| Formula | Theory | Remark | Barrier height ΦBn [eV] |
|---|---|---|---|
| ScNiGa2 on c-BN(110) | ML-r2SCAN with HSE06 band edges | this method failed a lab check | 2.8 |
| PtSb deposited on ZnO(101̄0) | ML-r2SCAN with HSE06 band edges | this method failed a lab check | 0.2 |
| FeB₄ deposited on H-terminated diamond(110) | ML-r2SCAN with HSE06 band edges | this method failed a lab check | 4.9 |
| YIr deposited on AlGaAs₂(001) | ML-r2SCAN with HSE06 band edges | this method failed a lab check | 0.6 |
| VP deposited on CdS(0001) | ML-r2SCAN with HSE06 band edges | this method failed a lab check | 0.2 |
| Lu₃Si₅ deposited on diamond(001) | ML-r2SCAN with HSE06 band edges | this method failed a lab check | 4.4 |
| YGa₆ deposited on InGaP₂(001) | ML-r2SCAN with HSE06 band edges | this method failed a lab check | 0.6 |
| Ti₂N deposited on InAlP₂(001) | ML-r2SCAN with HSE06 band edges | this method failed a lab check | 1.1 |
| ScPt on CdZnTe2(001) | ML-r2SCAN with HSE06 band edges | this method failed a lab check | 0.5 |
| TiIr₃ deposited on GaAs(001) | ML-r2SCAN with HSE06 band edges | this method failed a lab check | 0.6 |
| CoSi₂ deposited on c-BN(110) | ML-r2SCAN with HSE06 band edges | this method failed a lab check | 2.8 |
| WN deposited on Si(001), with P segregated at the interface | ML-r2SCAN with HSE06 band edges | this method failed a lab check | 0.3 |
| ZrIr₃ deposited on ZnTe(001) | ML-r2SCAN with HSE06 band edges | this method failed a lab check | 1.3 |
| TiIr deposited on GaAs(001) | ML-r2SCAN with HSE06 band edges | this method failed a lab check | 0.5 |
| Ni₂Ga₃ deposited on InAs(001) | ML-r2SCAN with HSE06 band edges | this method failed a lab check | -0.4 |
| Rh₂Sb deposited on InAlAs₂(001) | ML-r2SCAN with HSE06 band edges | this method failed a lab check | 0.6 |
| Zr₅Si₃ deposited on CdS(0001) | ML-r2SCAN with HSE06 band edges | this method failed a lab check | -0.3 |
| LaRh₃ deposited on Ga₂AsP(001) | ML-r2SCAN with HSE06 band edges | this method failed a lab check | 1.0 |
| ScPd deposited on ZnO(0001) | ML-r2SCAN with HSE06 band edges | this method failed a lab check | -0.6 |
| TiRu deposited on 4H-SiC(0001) | ML-r2SCAN with HSE06 band edges | this method failed a lab check | 1.3 |
| YSe deposited on c-BN(001) | ML-r2SCAN with HSE06 band edges | this method failed a lab check | 3.3 |
| ZrOs deposited on ZnSe(001) | ML-r2SCAN with HSE06 band edges | this method failed a lab check | 0.9 |
| CaMg₂ deposited on AlGaN₂(0001) | ML-r2SCAN with HSE06 band edges | this method failed a lab check | 1.1 |
| NbRh₃ deposited on AlN(101̄0) | ML-r2SCAN with HSE06 band edges | this method failed a lab check | 3.0 |